Estimated by a model fitted to DFT

Calculations on Mg on C's site next to P on C's site in 4H-SiC (space group P63mc) with ML-estimated HSE06 yield a binding energy (positive if they attract) (Mg_C(-1) + P_C(+1) → Mg_C–P_C(0)) of 0.51 eV.
With estimated r2SCAN, we obtain for vacancy-mediated C diffusion on the As sublattice in zincblende GaAs (-2 charge state) a migration barrier of 2.58 eV.